{"formula": "HfGe2/AlGaN2(10-10) stack", "xc": "ML-r2SCAN with HSE06 band edges", "remark": "this method failed a lab check", "electron barrier [eV]": 1.41}
{"formula": "ScZr3O3", "sg": "I213, no. 199", "xc": "ML-DFT-PBEsol", "estimated band gap [eV]": 0.00}
{"formula": "C18H10N2O", "sg": "P-1, no. 2", "xc": "ML-r2SCAN and r2SCAN+rVV10", "electronic permittivity": 3.74}
{"formula": "NbHfB2", "sg": "Pmc21, no. 26", "case": "(011) surface", "xc": "ML-DFT-PBEsol", "surface energy [J/m²]": 3.25}
{"formula": "Ta3SiC", "sg": "Pnma, no. 62", "case": "(101) surface", "xc": "ML-DFT (r2SCAN)", "surface energy [J/m²]": 2.51}
{"formula": "amorphous Al68Ta20Sc12 oxide", "xc": "ML-r2SCAN+rVV10", "remark": "a learned potential made the glass", "density [g/cm³]": 4.68}
{"formula": "interface of In0.25Ga0.75As with In0.25Ga0.75As0.4375Sb0.5625 on GaAs(001)", "xc": "ML-HSE06+SOC", "remark": "this method failed a lab check", "hole barrier from the first layer into the second [eV]": -0.72}
{"formula": "Sr12La3Sc4MoO24", "sg": "Fmm2, no. 42", "xc": "ML-DFT (r2SCAN)", "energy of formation [eV per atom]": -3.24}
{"formula": "non-crystalline Si18.9Ge12.2B2.7O66.2", "xc": "ML-DFT (r2SCAN)", "remark": "a learned potential made the glass", "static dielectric constant": 4.34}
{"formula": "bilayer OsSe2", "xc": "ML-r2SCAN+rVV10", "remark": "this method failed a lab check", "work of separation [J/m²]": 0.443}
{"formula": "Cd in Rh at 400 K", "xc": "ML-DFT (r2SCAN)", "free energy of segregation to grain boundaries [eV]": -0.62}
{"formula": "Pa-3 ZnSe2(110) on C2/m Y2Si2O7(110)", "xc": "ML-r2SCAN+rVV10", "remark": "this method failed a lab check", "work of separation [J/m²]": 0.61}